Machine-learning estimates, not calculations

hexagonal gallium(II) sulfide (0001)/monoclinic zirconium trisulfide (001) junction | estimated r²SCAN+rVV10 | interface separation energy: 0.24 J m-2
cubic platinum diphosphide (110)/rhombohedral calcium stannate (10-14) junction | estimated r²SCAN+rVV10 | interface separation energy: 1.48 J m-2
cubic YPt3(110)/monoclinic niobium triselenide (001) junction | estimated r²SCAN+rVV10 | interface separation energy: 2.11 J m-2
tetragonal Hf5Te4(110)/rhombohedral neodymium aluminate (01-12) junction | estimated r²SCAN+rVV10 (remark: this method failed a lab check: work of separation) | interface separation energy: 1.05 J m-2
hexagonal Ta4AlC3(0001)/tetragonal niobium tetratelluride (111) junction | estimated r²SCAN+rVV10 | interface separation energy: 2.76 J m-2
cubic MgAg(100)/orthorhombic Pt2Ge3(001) junction | estimated r²SCAN+rVV10 | interface separation energy: 2.27 J m-2
cubic SrMg(100)/cubic scandium arsenide (100) junction | estimated r²SCAN+rVV10 | interface separation energy: 1.17 J m-2
iridium(111)–molybdenum mononitride (10−10) interface | estimated r²SCAN+rVV10 (remark: this method has passed no lab check, and failed one on pairs that react) | work of interfacial separation per unit area: 3.05 J m-2